Machine-learning estimates, not calculations

| compound | symmetry | system | method | result |
|---|---|---|---|---|
| HfO2 | Pca21 | W_Hf-Cu_i pair | estimated HSE06 | binding energy associated with W_Hf(+2) + Cu_i(+1) → W_Hf–Cu_i(+3) 0.2 eV |
| 4H-SiC | P63mc | F on Si's site next to Ti on Si's site | estimated HSE06 | charge-conserving binding energy for F_Si(+1) + Ti_Si(0) → F_Si–Ti_Si(+1) 0.7 eV |
| wurtzite GaN | P63mc | interstitial Be next to one Ga atom in an interstitial position | surrogate HSE06 | energy lowering upon pairing, Be_i(+2) + Ga_i(+3) → Be_i–Ga_i(+5) -2.05 eV |
| InGaZnO4 | P2/m | Nb at a site normally held by In adjacent to Si on the O sublattice, an ordered alloy | ML-HSE06 | binding energy (positive if they attract) (Nb_In(+2) + Si_O(0) → Nb_In–Si_O(+2)) 0.61 eV |
| alpha-Al2O3 | R-3c | substitutional Ga on the Al site immediately neighbouring a single N atom replacing O | ML-HSE06 | binding energy (positive if they attract) (Ga_Al(0) + N_O(+1) → Ga_Al–N_O(+1)) 0.21 eV |
| silicon | - | complex of substitutional silver on the silicon sublattice and carbon at a silicon site | surrogate HSE06 | binding energy (Fermi level at the conduction band's bottom) 0.89 eV |
| wurtzite ZnO | - | C_O-Ga_Zn pair | ML-predicted HSE06 | binding energy evaluated at the conduction band's bottom 1 eV |
| monoclinic ZrO2 | - | tellurium in place of one oxygen atom beside an indium atom occupying a zirconium site | ML-predicted HSE06 | neutral-state association energy 2.04 eV |
| SiGe, ordered as zinc blende (the real alloy is random) | - | complex of a copper interstitial and a fluorine interstitial | surrogate HSE06 | binding energy (positive if they attract) (Cu_i(+1) + F_i(+1) → Cu_i–F_i(+2)) -0.06 eV |
| zinc-blende GaAs | F-43m | O on As's site next to interstitial Na | ML-estimated HSE06 | pair binding energy (O_As(-1) + Na_i(+1) → O_As–Na_i(0)) 0.86 eV |